Pnma SrRuO3(101) on P4/nmm ThOTe(001); ML-r2SCAN+rVV10 with HSE06 band edges (remark: this method failed a lab check); Schottky barrier height for electrons -0.13 eV
Na₂Nb₄O₁₅SiSr₂ [No. 14]; ML-r²SCAN; CBM effective mass 0.80 mₑ
Al₂O₃–MnSi interface; ML-r²SCAN (remark: a learned potential made the glass; this method failed a lab check); effective workfunction Φ_eff 4.30 eV
C₁₁H₈O₃ [No. 2]; ML-r2SCAN+rVV10; hole mass 6.8 mₑ
FeGe on top of α-Ga₂O₃(0001); ML-r²SCAN; interface energy E_int 1.66 J m-2
amorphous Si71K19Ge10 oxide; ML-r²SCAN (remark: a learned potential made the glass); total dielectric constant (electronic + ionic) 5.12
Ag₄IrPd₅(221) surface [No. 65]; ML-r²SCAN; surface formation energy 1.32 J m-2
a-Ta₂₂.₆Sc₆.₈Lu₁.₅O₆₉; ML-r²SCAN (remark: a learned potential made the glass); total dielectric constant (electronic + ionic) 18.5
Al₄CuGa₃Sr₂ [No. 115], neutral vacant Cu site, copper-rich environment; ML-r²SCAN; defect formation enthalpy ΔH_f 0.74 eV
TbN(100) on top of ScAlCO(011̄2); ML-r2SCAN+rVV10 with HSE06 band edges (remark: 4f levels left out); valence band offset E_v(film) − E_v(substrate) -0.74 eV
β-Al₀.₇₅In₀.₅Ga₀.₇₅O₃/β-AlIn₀.₅Ga₀.₅O₃, strained to β-AlGaO₃ (2̄01); an ML model of a dielectric-dependent hybrid + SOC (remark: this method failed a lab check); conduction band offset E_c(second layer) − E_c(first layer) 0.10 eV
a-SiO₂/(Eu,In)O_x/a-HfO₂ (Eu:In = 75:25 in the interlayer); ML-r²SCAN (remark: a learned potential made the glass; this method failed a lab check; the HfO2 is largely crystalline); ΔV_T -0.361 V
BaSm₂Te₄(101) surface [No. 62], from the bulk band edges; ML-r²SCAN (remark: 4f levels left out); VBM depth below vacuum 5.46 eV
LuNaO₆Ti₂(112̄0) surface [No. 146]; ML-r2SCAN+rVV10; surface formation energy 1.47 J m-2
P4/mmm TiAl(110) on Imma SiB3(110), fit 2; ML-r2SCAN+rVV10 (remark: this method failed a lab check); interfacial work of separation 3.07 J m-2
B₂Ba₂MgO₆ [No. 166], B-site Si; ML-HSE (remark: further charges may be stable); ε(-/0) − E_v 3.59 eV